Estimated by a model fitted to DFT

The Mg_{Si}–Re_{Hf} center in hafnon (hafnium orthosilicate) was studied in ML-HSE06, where its binding energy E_b (Mg_{Si}[2-] + Re_{Hf}[3-] ⇌ (Mg_{Si}-Re_{Hf})[5-], energy cost of separating the pair) equals -1.59 eV.
Within estimated HSE06, Ga on Hf's site next to interstitial F in HfZrO4 [Pc] (an ordered alloy) is found to have a binding energy E_b (Fermi energy at mid-gap, energy cost of separating the pair) of 0.17 eV.
Within surrogate HSE06, the In_{Si}–Ti_{Si} center in beta-silicon nitride is found to have a binding energy E_b (Fermi energy at the conduction band edge, energy cost of separating the pair) of -0.99 eV.
The Be_{C}–Cu_{i} center in cubic diamond (carbon) was studied in ML-HSE06, where its binding energy E_b (Fermi energy at the valence band edge, energy cost of separating the pair) equals 2.56 eV.
Within ML-HSE06, the C_{As}–Cu_{Al} center in aluminum arsenide is found to have a binding energy E_b (C_{As}[-] + Cu_{Al}[2-] ⇌ (C_{As}-Cu_{Al})[3-], energy cost of separating the pair) of -1.05 eV.
Within surrogate HSE06, the As_{O}–Nb_{La} center in rhombohedral lanthanum aluminum oxide [R-3c] is found to have a binding energy E_b (As_{O}[-] + Nb_{La}[0] ⇌ (As_{O}-Nb_{La})[-], energy cost of separating the pair) of 0.9 eV.
Within estimated HSE06, the Pt_{Si}–Cl_{i} center in silicon is found to have a binding energy E_b (neutral defects, energy cost of separating the pair) of 1.46 eV.
Within ML-predicted HSE06, the C_{i}–Cu_{i} center in cubic yttrium(III) oxide [Ia-3] is found to have a binding energy E_b (C_{i}[0] + Cu_{i}[+] ⇌ (C_{i}-Cu_{i})[+], energy cost of separating the pair) of 0.66 eV.
Within surrogate HSE06, the F_{O}–Sn_{Al} center in α-aluminium oxide is found to have a binding energy E_b (neutral defects, energy cost of separating the pair) of 3.73 eV.
Within ML-HSE06, the C_{In}–Nb_{In} center in CuAu-I ordered InGaAs2 [P-4m2] (ordered alloy) is found to have a binding energy E_b (C_{In}[+] + Nb_{In}[0] ⇌ (C_{In}-Nb_{In})[+], energy cost of separating the pair) of 0.2 eV.
Within ML-predicted HSE06, B on Ga's site next to In on Ga's site in β-Ga2O3 [C2/m] is found to have a binding energy E_b (Fermi energy at mid-gap, energy cost of separating the pair) of 0.16 eV.
In on Ga's site next to Sn on Ga's site in zinc-blende GaAs [F-43m] was studied in surrogate HSE06, where its binding energy E_b (neutral defects, energy cost of separating the pair) equals -0.02 eV.
Within ML-predicted HSE06, the F_{Si}–Si_{C} center in 4H-silicon carbide [P63mc] is found to have a binding energy E_b (F_{Si}[0] + Si_{C}[0] ⇌ (F_{Si}-Si_{C})[0], energy cost of separating the pair) of 2.73 eV.
Within estimated HSE06, a Si substitutional on Sn next to a vanadium interstitial defect in rutile stannic oxide [P42/mnm] is found to have a binding energy E_b (Si_{Sn}[0] + vanadium_{i}[3+] ⇌ (Si_{Sn}-vanadium_{i})[3+], energy cost of separating the pair) of 1.09 eV.
The C_{O}–In_{Zn} center in zinc(II) oxide was studied in ML-predicted HSE06, where its binding energy E_b (C_{O}[2+] + In_{Zn}[+] ⇌ (C_{O}-In_{Zn})[3+], energy cost of separating the pair) equals -0.74 eV.
The Sb_{Mo}–N_{i} center in 2H-molybdenum(IV) sulfide [P63/mmc] was studied in ML-HSE06, where its binding energy E_b (neutral defects, energy cost of separating the pair) equals 1.31 eV.
The Cr_{i}–K_{i} center in α-quartz silicon dioxide was studied in surrogate HSE06, where its binding energy E_b (Cr_{i}[0] + K_{i}[+] ⇌ (Cr_{i}-K_{i})[+], energy cost of separating the pair) equals 0.5 eV.
Within ML-HSE06, the Cu_{Hf}–F_{O} center in monoclinic hafnium dioxide is found to have a binding energy E_b (Cu_{Hf}[0] + F_{O}[+] ⇌ (Cu_{Hf}-F_{O})[+], energy cost of separating the pair) of 0.51 eV.
Within ML-predicted HSE06, the Mn_{Al}–O_{N} center in aluminum nitride is found to have a binding energy E_b (Mn_{Al}[+] + O_{N}[+] ⇌ (Mn_{Al}-O_{N})[2+], energy cost of separating the pair) of -0.46 eV.
Within ML-predicted HSE06, the In_{Ga}–N_{P} center in gallium(III) phosphide is found to have a binding energy E_b (In_{Ga}[0] + N_{P}[0] ⇌ (In_{Ga}-N_{P})[0], energy cost of separating the pair) of 0.25 eV.
Within surrogate HSE06, the Fe_{Ga}–Ni_{i} center in gallium(III) nitride is found to have a binding energy E_b (Fe_{Ga}[0] + Ni_{i}[0] ⇌ (Fe_{Ga}-Ni_{i})[0], energy cost of separating the pair) of 0.52 eV.
The P_{Zr}–V_{O} center in monoclinic zirconium oxide [P21/c] was studied in estimated HSE06, where its binding energy E_b (P_{Zr}[3-] + V_{O}[0] ⇌ (P_{Zr}-V_{O})[3-], energy cost of separating the pair) equals 1.44 eV.
Within estimated HSE06, the Ti_{Ge}–V_{Ge} center in argutite (germanium oxide) is found to have a binding energy E_b (Ti_{Ge}[0] + V_{Ge}[0] + h⁺ ⇌ (Ti_{Ge}-V_{Ge})[+], energy cost of separating the pair) of 0.38 eV.
Within surrogate HSE06, As on Ge's site next to B on Ge's site in zinc-blende SiGe [F-43m] (an ordered alloy) is found to have a binding energy E_b (As_{Ge}[+] + B_{Ge}[-] ⇌ (As_{Ge}-B_{Ge})[0], energy cost of separating the pair) of 0.24 eV.